Surrogate-model predictions

4H-SiC [P63mc], S on C's site next to interstitial K; ML-predicted DFT-HSE06 (remark: shallow levels aren't counted); (2+/+) level relative to the valence band maximum: 2.06 eV